Rough figures, taken from calculations and perturbed at random.

The table lists the approximate r2SCAN+rVV10 with HSE06 band edges conduction offset (film less substrate) for the orthorhombic Si2N2O(110)/TiO2(110) [P42/mnm] interface as about 4.43 eV.
For a system consisting of the In0.125Al0.6875Ga0.1875Sb/AlAsSb (Sb content 62.5%) heterojunction, coherently strained to (110)-oriented GaSb, the approximate HSE06 + SOC electron barrier from the first layer into the second is -0.22 eV.
The approximate DFT (r2SCAN) prediction for the migration barrier (in all three dimensions) of Ti_i diffusion in zinc-blende GaAs (F-43m, charge state +2, unpaired electrons: 2) is about 1.70 eV.
According to approximate DFT (r2SCAN), the segregation energy (from the interior of Ge) for substitutional C on Ge or Si sites at the Ge/Si0.25Ge0.75(001) interface (0.79×10¹⁴ per cm²) (remark: the alloy is an ordered stand-in) equals about -0.11 eV.
For Sb for Si in plane 2 (site 2, with 2 Ge and 2 Si as neighbours) at a contact of amorphous Ti0.50(Si,Ge)0.50 on Si0.5Ge0.5, wide sample 7, the segregation energy from the bulk at the approximate r2SCAN (VASP, relaxed) level of theory is -0.60 eV.
For substitutional Ga on Ge or Si sites at the Ge/Si0.25Ge0.75(001) interface (1.59×10¹⁴ per cm²) (remark: the alloy is an ordered stand-in), the approximate hybrid DFT (HSE06) partition energy (inside Ge less inside Si0.25Ge0.75) is about -0.15 eV.
Method: approximate HSE06 + SOC; property: hole barrier from the first layer into the second; structure: the AlP/AlAsP (P content 68.75%) heterojunction, coherently strained to (001)-oriented AlAs0.3125P0.6875; value: -0.30 eV.
Within the approximate DFT (r2SCAN) approximation, the migration barrier (along [0 0 1]) for vanadium migration by the interstitial mechanism in HfO2 (Pca21, polar orthorhombic, charge +5) takes the value about 1.75 eV.
Approximate r2SCAN+rVV10 with HSE06 band edges predicts the conduction offset (film less substrate) for the orthorhombic BaSiO3(001)/orthorhombic InGaN2(110) [wurtzite (10-10)] interface to be about 2.7 eV.
Note that the approximate DFT (r2SCAN) partition energy (inside Si0.5Ge0.5 less inside Si) for substitutional C on Ge or Si sites at the Si0.5Ge0.5/Si(110) interface (1.19×10¹⁴ per cm²) (remark: the alloy is an ordered stand-in) is about 0.2 eV.
With approximate hybrid DFT (HSE06), the binding energy (positive if they attract) (between neutral defects) for F on O's site next to N on O's site in monoclinic HfO2 (P21/c) is about 4.42 eV.
The work of separation for P6/mmm YGa2(10-11) on F-43m CdTe(110) (remark: this method failed a lab check: work of separation), according to approximate r2SCAN+rVV10, is 0.80 J/m².
When substitutional Se on Ge or Si sites at the Si0.75Ge0.25/Si(110) interface (1.19×10¹⁴ per cm²) (remark: the alloy is an ordered stand-in) is treated with approximate DFT (r2SCAN), the energy relative to the main interface site (in place of Si, in the third atomic layer of Si) is about 0.13 eV.
Next is diffusion of the Al_Zr-V_Zr complex in monoclinic ZrO2 (P21/c, charge state -5) (remark: The guest and the vacancy have formal charges of one sign, so they may repel, and be kept together only by the definition), where approximate hybrid DFT (HSE06) puts the top of the highest hop in which the guest moves at 1.29 eV.
[approximate DFT (r2SCAN)] The segregation energy at the deepest site for vanadium in hexagonal close-packed cobalt at 850 K is about 0.33 eV.
